Approximate values from a learned model for known or invented materials:

We ran ML-r²SCAN on the (11-20) ordered Cu2Ge0.5Si0.5 surface in P3m1 and found that its work function is 4.71 eV.